Calculated results with some random noise added

monoclinic HfO2 (P21/c), one C atom in place of a host O atom immediately neighbouring a single F atom replacing O; approximate HSE06; neutral binding energy: 3.13 eV
Si2N2O (Cmc21), F substituting N and migrating via a N vacancy with charge +3, orthorhombic; approximate HSE06 (remark: r2SCAN's barrier changed by -0.31 eV from the smaller supercell to the larger, so it may not be converged in the cell's size; The guest and the vacancy have formal charges of one sign, so they may repel, and be kept together only by the definition; At the highest saddle the closed shell isn't the lowest electronic state); hopping barrier for long-range diffusion (along [0 1 0]): 4.01 eV